# Predictions of a model fitted to DFT (not calculations)

Within ML-r²SCAN+rVV10, Au12BiK5Na7Sb7 (space group R-3m) is found to have an electron effective mass of 0.220 electron masses. Cs3ScSe6Y2 (space group P-3m1) was studied in ML-r²SCAN+rVV10, where its electron effective mass equals 0.60 electron masses. Within ML-DFT-r2SCAN, Au3BaGaS4 (space group Pnna) is found to have an electron effective mass of 0.46 electron masses. CdCl6MnSn (space group P-31c) was studied in ML-r²SCAN+U+rVV10, where its electron effective mass equals 0.75 electron masses.